# Properties predicted by machine learning for materials that may not exist

[ML-r2SCAN+rVV10] La6Sc2Sb3Te (Imm2): ρλ along the worst axis = 66 ×10⁻¹⁶ Ω m²
[ML-r2SCANh] SrGd2Zn4O11 (P-1): ferromagnetic stabilization energy relative to the lowest competing magnetic order = -3 meV per magnetic atom
[ML-HSE06+SOC] InxAl1−xAs (x = 0.3125)/MgSe heterostructure, pseudomorphic on InP(001): estimated band gap of MgSe = 3.5 eV
[ML-r2SCAN+rVV10] amorphous NbHfOx (Nb:Hf = 66:34) (remark: a learned potential made the glass): avg. bond length = 2.02 angstrom